Sr3Bi2MoO9 (P-3c1, no. 165) by ML-r2SCAN => estimated gap slope with log volume 4.87 eV
CsCdCl3 (Pm-3m, no. 221) by ML-r²SCAN+rVV10 => estimated gap slope with log volume -3.53 eV
DySc3(BO3)4 (C2/c, no. 15) by ML-r2SCAN (remark: 4f levels left out) => estimated gap slope with log volume -4.58 eV
Sb12TeO33 (P1, no. 1) by ML-r2SCAN => estimated gap slope with log volume -8.78 eV
Ba2GeSbP (P21/m) by ML-r²SCAN+rVV10 => estimated gap slope with log volume -0.14 eV
Cs2MnI2Cl2 (I4/mmm, no. 139) by ML-r²SCAN+rVV10 => estimated gap slope with log volume 0.69 eV
Sr4Al6O13 (I-43m, no. 217) by ML-r2SCAN => estimated gap slope with log volume -3.40 eV
Li6TaTe3SeI3 (R3, no. 146) by ML-r2SCAN => estimated gap slope with log volume 0.70 eV
Mg2Al3TaS8 (C2) by ML-r2SCAN => estimated gap slope with log volume 0.74 eV
Gd2W3Se3I2O14 (P2, no. 3) by ML-r²SCAN+rVV10 => estimated gap slope with log volume 1.08 eV
Ba3CrTe6 (Cmc21, no. 36) by ML-r2SCAN => estimated gap slope with log volume 1.09 eV
Pr2Br5 (P21/m, no. 11) by ML-r²SCAN+rVV10 (remark: 4f levels left out) => estimated gap slope with log volume 1.06 eV
RbTl7Zn7NiF24 (P1, no. 1) by ML-r2SCAN => estimated gap slope with log volume 1.60 eV
C5Cs3TaN5O2 (P21/c) by ML-r²SCAN+rVV10 => estimated gap slope with log volume 0.46 eV
NiGaF6 (R-3) by ML-r2SCAN => estimated gap slope with log volume -0.12 eV
Cs2Rb3ThScCl14 (P3m1, no. 156) by ML-r²SCAN+rVV10 => estimated gap slope with log volume 0.74 eV
Cu2SiSe2S (Cmc21, no. 36) by ML-r2SCAN => estimated gap slope with log volume -3.91 eV
SrCuGe2O6 (P21/c, no. 14) by ML-r2SCAN => estimated gap slope with log volume 0.41 eV
SrB2C2 (I4/mcm) by ML-r2SCAN => estimated gap slope with log volume 0.92 eV
Ni6OF11 (P1) by ML-r²SCAN+U => estimated gap slope with log volume 1.34 eV
RuCr2O8 (C2/m, no. 12) by ML-r²SCAN+rVV10 => estimated gap slope with log volume 0.69 eV
KCo(SO4)2 (Pm, no. 6) by ML-r²SCAN+U => estimated gap slope with log volume -0.49 eV
In4Ga6Te6S9 (Cc) by ML-r²SCAN+rVV10 => estimated gap slope with log volume -1.26 eV
SrBa2O3 (C2/c, no. 15) by ML-r2SCAN => estimated gap slope with log volume 1.79 eV
Sr3ZnO4 (Cmmm) by ML-r2SCAN => estimated gap slope with log volume -4.30 eV
Rb2KHoF6 (I4/m, no. 87) by ML-r2SCAN (remark: 4f levels left out) => estimated gap slope with log volume -3.82 eV
K3In(PO4)2 (P-3, no. 147) by ML-r2SCAN => estimated gap slope with log volume -4.70 eV
Ra2SnSe3I2 (Pnma) by ML-r²SCAN+rVV10 => estimated gap slope with log volume 0.26 eV
Mn2C3O8 (C2/m, no. 12) by ML-r²SCAN+U => estimated gap slope with log volume 5.26 eV
Ca3GeSe (Pnma, no. 62) by ML-r²SCAN+rVV10 => estimated gap slope with log volume 1.42 eV
VSbS4 (C2/m, no. 12) by ML-r²SCAN+rVV10 => estimated gap slope with log volume 2.77 eV
CdZrSe3 (P21/m, no. 11) by ML-r²SCAN+rVV10 => estimated gap slope with log volume 2.56 eV